These calculated values have been blurred a little, so none is exact

approximate HSE06 predicts that a single Si atom replacing Sc directly beside a single Zr atom replacing Sc in cubic Sc2O3 has a ε(+1/0) − E_V of 4.86 eV.
approximate HSE06 predicts that the first-neighbour pair formed by an empty Ga lattice site and Al at a site normally held by Ga in wurtzite GaN (P63mc) has a transition level for -2/-3 relative to the VBM of 2.56 eV.
approximate HSE06 gives the 1NN complex of O on the C sublattice with B on the Si sublattice in 4H-SiC (P63mc) a +1/0 level relative to the VBM of 2.99 eV.
approximate HSE06 predicts that the nearest-neighbour pair of one Li atom in place of a host Zn atom and substitutional Sn on the In site in crystalline InGaZnO4, with Ga and Zn ordered in rows has a ε(+1/0) − E_V of 0.46 eV.
approximate HSE06 predicts that fluorine in place of one oxygen atom next to a vacancy on the oxygen site in ferroelectric orthorhombic HfO2 has a thermodynamic charge transition level (+3/+2) from the valence band of 3.91 eV.
approximate HSE06 predicts that the 1NN complex of one B atom in place of a host Si atom with a single B atom replacing Si in diamond cubic Si (Fd-3m) has a ε(0/-2) − E_V of 0.41 eV.
approximate HSE06 gives the Mg_Zr substitutional defect and Hf occupying one Zr site on neighbouring sites in baddeleyite (ZrO2) (remark: the host may rearrange around Hf_Zr–Mg_Zr(+1)) a E(+1/0) − E_VBM of 0.59 eV.
approximate HSE06 predicts that Mo at a site normally held by In immediately neighbouring one O atom in an interstitial position in bixbyite In2O3 has a ε(+3/+1) − E_V of 1.14 eV.
approximate HSE06 gives a vacant Ga site beside a Be atom occupying a Ga site in In0.5Ga0.5As, with In and Ga in alternate (001) planes (the real alloy is mostly random) (remark: Be_Ga–v_Ga(0) can rearrange into a lower defect; the host may rearrange around Be_Ga–v_Ga(0); Be_Ga–v_Ga(-1) can rearrange into a lower defect; Be_Ga–v_Ga can rearrange into a lower defect) a ε(0/-1) referenced to the valence band edge of 0.37 eV.
approximate HSE06 gives a complex of a Re atom occupying a W site and a H interstitial in bulk 2H-WSe2 a +1/0 ionization level above the VBM of 0.64 eV.
approximate HSE06 predicts that the nearest-neighbour configuration of Cd at a site normally held by In and a vacancy on the P sublattice in zinc-blende InP (F-43m) has a transition level for +2/0 relative to the VBM of 0.31 eV.
approximate HSE06 gives a missing aluminum atom beside oxygen substituting for nitrogen in wurtzite AlN a 0/-1 charge-state transition energy above the VBM of 1.67 eV.
approximate HSE06 gives the Bi_Ge-O_i complex in germanium (remark: the host may rearrange around Bi_Ge–O_i(-1)) an energy of the +1/-1 transition above the valence band top of 0.9 eV.
approximate HSE06 gives N in place of one O atom next to Ti replacing a Ga atom in beta-Ga2O3 a transition level above valence band (+2/+1) of 1.11 eV.
approximate HSE06 gives C substituting for N as a nearest neighbour of C occupying one N site in cubic BN a ε(0/-1) − E_V of 2.19 eV.
approximate HSE06 gives the V_Zn-V_Zn pair in zinc-blende ZnS (remark: v_Zn–v_Zn(+1) can rearrange into a lower defect; the host may rearrange around v_Zn–v_Zn(+1); v_Zn–v_Zn(0) can rearrange into a lower defect; v_Zn–v_Zn can rearrange into a lower defect) a location of ε(+1/0) above the valence band edge of 0.12 eV.
approximate HSE06 gives N on O's site next to interstitial H in α-quartz SiO2 (P3221) (remark: N_O–H_i(-2) is lower with its parts further apart) a ε(0/-2) referenced to the valence band edge of 7.83 eV.
approximate HSE06 gives zinc substituting for aluminum in α-Al2O3 a transition level for 0/-1 relative to the VBM of 1.01 eV.
approximate HSE06 gives the nearest-neighbour configuration of interstitial H and the V_Zr defect in ZrSiO4 (I41/amd) (remark: the host may rearrange around v_Zr–H_i(+2); a lower state of v_Zr–H_i(+2) may be missing; the host may rearrange around v_Zr–H_i(+1)) a transition level above valence band (+2/+1) of 0.74 eV.
approximate HSE06 predicts that Ge on Si's site next to Ge on Si's site in beta-Si3N4 has a transition level above valence band (0/-2) of 4.81 eV.
approximate HSE06 gives the Al_Hf-F_O pair in Hf0.5Zr0.5O2 in hafnia's polar orthorhombic form, with Hf and Zr in alternate (001) planes a 0/-1 level, VBM-referenced of 6.45 eV.
approximate HSE06 predicts that nitrogen substituting for oxygen beside boron at a magnesium site in rock-salt MgO has an energy of the 0/-2 transition above the valence band top of 5.91 eV.
approximate HSE06 predicts that B in place of one Be atom in wurtzite BeO has a +1/-1 thermodynamic level (from VBM) of 7.34 eV.
approximate HSE06 gives Al occupying one Si site and a single Si atom replacing Hf on neighbouring sites in HfSiO4 (I41/amd) (remark: Al_Si–Si_Hf(+1) can rearrange into a lower defect; Al_Si–Si_Hf can rearrange into a lower defect; the host may rearrange around Al_Si–Si_Hf(+1); the host may rearrange around Al_Si–Si_Hf(+2)) a transition level for +2/+1 relative to the VBM of 0.15 eV.